Estimated by a model fitted to DFT

Crystal & Functional & Interfacial work of separation [J m⁻²] \\
\hline
Ni$_3$Sn$_4$(100) (C2/m) on iron platinum (100) (P4/mmm) & surrogate r2SCAN+rVV10 & 3.66 \\
magnesium(10$\bar{1}$1) (P6$_3$/mmc) on BaAg$_2$(011) (Imma) & surrogate r2SCAN+rVV10 & 1.23 \\
Hf$_3$AlN(001) (Cmcm) on palladium(111) (Fm$\bar{3}$m) & surrogate r2SCAN+rVV10 & 4.81 \\
CuAl(11$\bar{2}$) (C2/m) on discandium carbide (01$\bar{1}$1) (P$\bar{3}$m1) & surrogate r2SCAN+rVV10 & 2.67 \\
tungsten(100) (Pm$\bar{3}$n) on erbium arsenide (100) (Fm$\bar{3}$m) & surrogate r2SCAN+rVV10 & 2.64 \\
scandium monoselenide (100) (Fm$\bar{3}$m) on MgPd(111) (Pm$\bar{3}$m) & surrogate r2SCAN+rVV10 & 1.86 \\
TaIr$_3$(110) (Pm$\bar{3}$m) on yttrium disilicide (10$\bar{1}$0) (P6/mmm) & surrogate r2SCAN+rVV10 & 4.8 \\
calcium orthogermanate (100) (Pnma) on barium ditelluride (112) (I4/mcm) & surrogate r2SCAN+rVV10 & 1.04 \\